Surrogate-model predictions

According to ML-predicted r2SCAN+rVV10, Cmcm Hf3AlN(001) on Pbcn MgNb2O6(100) (remark: this method failed a lab check: work of separation) has an interfacial work of separation of 1.91 J/m2.

According to ML-predicted r2SCAN+rVV10, Li(110)/B-terminated ScB2(11−21) (remark: this method has passed no lab check, and failed one on pairs that react) has an interfacial work of separation of 2.68 J/m2.

At the ML-predicted r2SCAN+rVV10 level, P6222 NbSi2(10-11) on R-3m LiPb(10-11) shows an interfacial work of separation of 1.62 J/m2.

According to ML-predicted r2SCAN+rVV10, ScPd3(110) (Pm-3m)/Ti3B4(001) (Immm) has an interfacial work of separation of 3.73 J/m2.

According to ML-predicted r2SCAN+rVV10, RhTe(10-10) (P63/mmc)/La(0001) (P63/mmc) has an interfacial work of separation of 2.65 J/m2.

At the ML-predicted r2SCAN+rVV10 level, I-42d CdGeAs2(110) on Fm-3m K2Te(110) shows an interfacial work of separation of 0.49 J/m2.

According to ML-predicted r2SCAN+rVV10, Pm-3m ErMg(111) on Fm-3m K2O(111) (remark: this method failed a lab check: work of separation) has an interfacial work of separation of 1.04 J/m2.

According to ML-predicted r2SCAN+rVV10, LuRh2(110) (Fd-3m)/Cr(100) (Im-3m) has an interfacial work of separation of 4.07 J/m2.

According to ML-predicted r2SCAN+rVV10, PtO2(100) (Pnnm)/ScF3(110) (Pm-3m) has an interfacial work of separation of 1.78 J/m2.

At the ML-predicted r2SCAN+rVV10 level, LaZn5(11-21) (P6/mmm)/Ga2O3(10-11) (R-3c) (remark: this method failed a lab check: work of separation) shows an interfacial work of separation of 2.18 J/m2.

At the ML-predicted r2SCAN+rVV10 level, Ag2F(10-10) (P-3m1)/Ir3Si(001) (I4/mcm) shows an interfacial work of separation of 2.07 J/m2.

According to ML-predicted r2SCAN+rVV10, Li(110)/baddeleyite-type ZrO2(111) (remark: this method failed a lab check: a work of adhesion's change between two substrates) has an interfacial work of separation of 1.18 J/m2.